Within ML-r2SCAN+rVV10 with HSE06 band edges, a cobalt distannide (101) contact to cadmium fluoride (110) (remark: this method failed a lab check) is found to have a Schottky barrier height for electrons of 0.64 eV.

Within ML-r2SCAN and r2SCAN+rVV10, K2Si2Se3S2 in Pnnm is found to have a high-frequency dielectric constant of 3.96.